This document contains no calculations or measurements, only machine-learned estimates of what each named method would give. Some random noise has been added.

With exchange and correlation described by ML-predicted r2SCAN+rVV10, the relaxed film-substrate work of separation for a film of Sn(100) on tugarinovite-type MoO2(-101) with Mn at an areal density of 10.2 nm^-2 at the interface (remark: this method has passed no lab check, and failed one on pairs that react) is about 1.6 J/m².
[ML-predicted r2SCAN+rVV10] The work of separation (relaxed separated slabs minus the joined interface, per unit area, with the impurity on its preferred side) for Pd2Si(10-11) (Fe2P structure) covered first with an amount of S equivalent to 1/3 ML and then with Ag(111) (remark: this method has passed no lab check, and failed one on pairs that react) is 1.11 J/m².
In ML-predicted r2SCAN, the impurity-modified work of separation associated with an interface holding 0.61 ML of H between CuAu(101) and rhombohedral oxyfluoride-type YOF(0001) (remark: not checked against measurements) is 0.3 J/m2.
The ML-predicted r2SCAN+rVV10 data give the work of separation after relaxation for an interface holding 4.5 atoms/nm² of Mn between Bi(0001) and B-ended aluminium diboride-type HfB2(0001) (remark: this method has passed no lab check, and failed one on pairs that react) as 1.81 J/m².
If you need the work of separation (relaxed, with the impurity staying on whichever surface gives the lower energy) for an overlayer of W(110) on Sr-ended cubic perovskite-type SrVO3(001) with a sheet density of 8.0e14 F atoms per cm² at the buried interface (remark: this method has passed no lab check, and failed one on pairs that react), ML-predicted r2SCAN+rVV10 gives 1.4 J/m².
The ML-predicted r2SCAN value of the relaxed separation work for Ta(110) on fluorite-type SrF2(111) with C impurities at 4.3e14 cm⁻² trapped beneath the film (remark: not checked against measurements) is about 0.5 J/m².
The predicted interfacial work of separation for W(110) on ZrO2(101) (tetragonal zirconia structure) with Si at a coverage of 0.20 ML between them (remark: this method failed a lab check: a work of adhesion's change between two substrates), using ML-predicted r2SCAN+rVV10, is about 1.2 J/m2.
In ML-predicted r2SCAN+rVV10, the work of separation associated with Zn(0001)/FeB-type HfSi(111) with S at a coverage of 0.17 ML between film and substrate (remark: this method has passed no lab check, and failed one on pairs that react) is 1.1 J/m2.
The ML-predicted r2SCAN result for the relaxed work of separation (cost per unit area of detaching the film, with the impurity on the more favourable face) of Al(001) deposited over O impurities at 1.4e15 cm⁻² on rutile-type TiO2(110) (remark: not checked against measurements) is about 2.37 J/m².
Next is Mo2N(001) (anti-anatase structure) coated with Re(0001), with 5.5 atoms/nm² of Ti at the boundary (remark: this method has passed no lab check, and failed one on pairs that react), where ML-predicted r2SCAN+rVV10 puts the separation energy per unit area (after relaxation, impurity kept on the side that minimizes the energy) at about 3.31 J/m2.
Note on the In(101)/Sr-ended SrMoO3(001) (cubic perovskite structure) junction incorporating 3.8e14 Al atoms per square centimetre (remark: not checked against measurements): relaxed work of separation (impurity left on the energetically preferred surface) with ML-predicted r2SCAN is 1.04 J/m².
According to ML-predicted r2SCAN, the relaxed work of adhesion for Y2SiO5(-111) (X2 oxyorthosilicate structure) coated with Pd(001), with O at an areal density of 11.9 nm^-2 at the boundary (remark: not checked against measurements) equals 0.50 J/m2.
With ML-predicted r2SCAN+rVV10, the relaxed work of separation (impurity left on the energetically preferred surface) for TiN(001)/Al-ended Ti2AlC(0001) (211 MAX structure) with 4.1e14 Cl atoms per square centimetre between film and substrate (remark: this method has passed no lab check, and failed one on pairs that react) is 0.6 J/m².
We report the ML-predicted r2SCAN+rVV10 work of separation for W(110) on polar orthorhombic hafnia-type ZrO2(110) with 5.4e14 H atoms per square centimetre where the two meet (remark: this method failed a lab check: a work of adhesion's change between two substrates) as 1.62 J/m2.
Within the ML-predicted r2SCAN approximation, the interfacial work of separation for Cd(0001)/ZrO2(111) (baddeleyite structure) with 11.5 atoms/nm² of Cl between film and substrate (remark: not checked against measurements) takes the value about 0.38 J/m².
Estimated relaxed adhesion energy (work per area to split the interface, minimized over which surface keeps the impurity) for the Bi(0001)/Ta-ended Ta2AlC(0001) (211 MAX structure) boundary decorated with N at an areal density of 9.0 nm^-2 (remark: this method has passed no lab check, and failed one on pairs that react) (ML-predicted r2SCAN+rVV10): 0.6 J/m2.
